Approximate values: calculated results with some random noise added.

For the binding energy Eb (neutral defects, > 0 is attractive) of the F_{O}–Nb_{Hf} pair in monoclinic hafnium oxide, approximate HSE06 yields 1.42 eV.
For Y on Hf's site next to interstitial H in HfZrO4 (Pc, an ordered alloy), the approximate HSE06 binding energy Eb (neutral defects, > 0 is attractive) is about 5.14 eV.
For reference, the approximate HSE06 binding energy Eb (neutral defects, > 0 is attractive) for the Mg_{Zn}–V_{In} pair in IGZO (P2/m, No. 10, long-range-ordered alloy) (remark: the host may rearrange around Mg_Zn–v_In(0); Mg_Zn–v_In can rearrange into a lower defect; the host may rearrange around v_In(0)) is about -0.02 eV.
Evaluating the binding energy Eb (neutral defects, > 0 is attractive) for the O_{As}–V_{Al} pair in aluminum arsenide (remark: v_Al can rearrange into a lower defect) with approximate HSE06 gives about 1.9 eV.
Approximate HSE06 puts the binding energy Eb (neutral defects, > 0 is attractive) for the B_{Si}–C_{Si} pair in zinc blende SiGe (long-range-ordered alloy) (remark: B_Si–C_Si(-1) can rearrange into a lower defect; B_Si(-1) can rearrange into a lower defect; C_Si(0) can rearrange into a lower defect) at -0.27 eV.
Estimated binding energy Eb (neutral defects, > 0 is attractive) for the Mg_{B}–Mg_{B} pair in hexagonal boron nitride (remark: Mg_B–Mg_B can rearrange into a lower defect) (approximate HSE06): about 2.25 eV.
Our approximate HSE06 estimate of the binding energy Eb (neutral defects, > 0 is attractive) for the Cl_{O}–In_{Zn} pair in zinc oxide is -0.54 eV.
Question: For Be on Ga's site next to a vacancy of Ga in β-Ga2O3 (C2/m) (remark: Be_Ga–v_Ga(0) can rearrange into a lower defect; Be_Ga–v_Ga can rearrange into a lower defect; v_Ga can rearrange into a lower defect), what is the binding energy Eb (neutral defects, > 0 is attractive) in approximate HSE06? Answer: 0.97 eV.
Checked the approximate HSE06 binding energy Eb (neutral defects, > 0 is attractive) for the Al_{Hf}–Mg_{Hf} pair in hafnium oxide (Pca21, No. 29) (remark: the host may rearrange around Al_Hf–Mg_Hf(0); the host may rearrange around Mg_Hf(0)) and got about 1.71 eV.
The approximate HSE06 result for the binding energy Eb (neutral defects, > 0 is attractive) of F on O's site next to Y on Zr's site in ZrSiO4 (I41/amd) is about 6.6 eV.
In this work, the binding energy Eb (neutral defects, > 0 is attractive) for Ti on Al's site next to Zn on Al's site in wurtzite AlN (P63mc) at the approximate HSE06 level is 3.2 eV.
Note on the C_{N}–V_{N} pair in boron nitride (F-43m, No. 216) (remark: C_N–v_N can rearrange into a lower defect; v_N can rearrange into a lower defect): binding energy Eb (neutral defects, > 0 is attractive) with approximate HSE06 is about 4.4 eV.
